Task: estimate the ML-r²SCAN+rVV10 result for non-crystalline Sr0.53Hf0.47O1.26N0.14 (remark: a learned potential made the glass).
Answer: Young's modulus E 81 GPa

Task: estimate the ML-r²SCAN result for Zr3HfN (Pmn21).
Answer: intraband plasma frequency 2.31 eV

Q: What does ML-r²SCAN give for Ti8Si4O3N (R-3m)?
A: The predicted band gap is 0.00 eV.

Q: What does ML-r²SCAN give for Co2FeAlO6 (P-1)?
A: The CBM effective mass is 6.6 m₀.

Task: estimate the ML-r²SCAN+rVV10 result for a silver indium sulfide(31-2) slab (C2/c).
Answer: γ_surf 0.52 J/m2

Q: What does ML-r²SCAN+rVV10 give for amorphous Nb94H6 at 2.555 g/cm³ (remark: a learned potential made the glass)?
A: The Young's modulus E is 133 GPa.

Task: estimate the ML-r²SCAN with HSE06 band edges result for a F_O center in TiY2O5 (Pnma) (remark: further charges may be stable).
Answer: (+/0) defect level above the top of the valence band 4.33 eV

Task: estimate the ML model of a dielectric-dependent hybrid+SOC result for the Ca0.5Ba0.5HfO3/SrTiO3 interface, (001) orientation, at the in-plane lattice constant of K0.5Ag0.5Ta0.75Sb0.25O3 (remark: this method failed a lab check).
Answer: valence-band edge of the first layer above that of the second layer -0.71 eV

Task: estimate the ML-r²SCAN result for CsSrAsO3 (P21/c).
Answer: optical permittivity ε_opt 3.11

Q: What does ML-r²SCANh give for Hg3Cd2Mg2Ca3O10 (C2/m)?
A: The εs is 10.4.

Task: estimate the ML-r²SCAN+rVV10 result for non-crystalline Sc0.78Ge0.22ON0.41 (remark: a learned potential made the glass).
Answer: density (d) 4.07 g/cc

Q: What does ML-r²SCAN give for amorphous Hf58Sc32Zr10 oxynitride with 23% N (remark: a learned potential made the glass)?
A: The total dielectric constant (electronic + ionic) is 22.8.